# Properties predicted by machine learning (not simulated directly)

ML-r2SCAN with HSE06's shift predicts that amorphous Te46Al30Ba24 oxide (remark: a learned potential made the glass; this method failed a lab check) has a predicted Tauc gap of 3.91 eV.

ML-r2SCAN with HSE06's shift gives amorphous Bi65Sn35 oxide (remark: a learned potential made the glass; this method failed a lab check) a predicted Tauc gap of 3.14 eV.

ML-r2SCAN with HSE06's shift gives a-Sb<sub>0.42</sub>Te<sub>0.34</sub>Lu<sub>0.24</sub> (remark: a learned potential made the glass; this method failed a lab check) a predicted Tauc gap of 0.91 eV.

ML-r2SCAN with HSE06's shift predicts that germanium-antimony-tellurium glass (47 at.% Ge, 22 at.% Sb and 31 at.% Te) (remark: a learned potential made the glass; this method failed a lab check) has a predicted Tauc gap of 0.30 eV.

ML-r2SCAN with HSE06's shift gives a-Si<sub>0.61</sub>P<sub>0.21</sub>Ti<sub>0.18</sub>O<sub>2.1</sub> (remark: a learned potential made the glass; this method failed a lab check) a predicted Tauc gap of 4.67 eV.

ML-r2SCAN with HSE06's shift gives amorphous boron silicon lutetium oxynitride (Si/(B+Si+Lu) = 0.41, Lu/(B+Si+Lu) = 0.13, N/(N+O) = 0.48) (remark: a learned potential made the glass; this method failed a lab check) a predicted Tauc gap of 4.79 eV.

ML-r2SCAN with HSE06's shift predicts that a-Sb<sub>0.38</sub>Ge<sub>0.23</sub>Ga<sub>0.2</sub>S<sub>0.19</sub> (remark: a learned potential made the glass; this method failed a lab check) has a predicted Tauc gap of 0.34 eV.

ML-r2SCAN with HSE06's shift predicts that a-Sr<sub>0.53</sub>La<sub>0.47</sub>O<sub>1.23</sub> (remark: a learned potential made the glass; this method failed a lab check) has a predicted Tauc gap of 4.27 eV.

ML-r2SCAN with HSE06's shift gives a-Se<sub>0.3</sub>Si<sub>0.28</sub>Sb<sub>0.23</sub>Ge<sub>0.19</sub> (remark: a learned potential made the glass; this method failed a lab check) a predicted Tauc gap of 0.74 eV.

ML-r2SCAN with HSE06's shift predicts that a-Ti<sub>0.9</sub>Mg<sub>0.1</sub>O<sub>1.9</sub> (remark: a learned potential made the glass; this method failed a lab check) has a predicted Tauc gap of 4.04 eV.

ML-r2SCAN with HSE06's shift predicts that amorphous yttrium silicon oxynitride (Si/(Y+Si) = 0.48, N/(N+O) = 0.15) (remark: a learned potential made the glass; this method failed a lab check) has a predicted Tauc gap of 5.03 eV.

ML-r2SCAN with HSE06's shift predicts that a-Hf<sub>0.61</sub>Si<sub>0.34</sub>Al<sub>0.05</sub>O<sub>1.97</sub> (remark: a learned potential made the glass; this method failed a lab check) has a predicted Tauc gap of 5.81 eV.